Values estimated by a neural network for known or invented materials

Task: estimate the ML-r2SCAN+rVV10 result for amorphous Ta60Hf32Si8 oxide (remark: a learned potential made the glass).
Answer: Young's modulus 101 GPa

Task: estimate the ML-r2SCAN+rVV10 result for glassy In-Hf-O-N (cation ratio In:Hf = 87:13, N/(N+O) = 0.2) (remark: a learned potential made the glass).
Answer: Young's modulus 113 GPa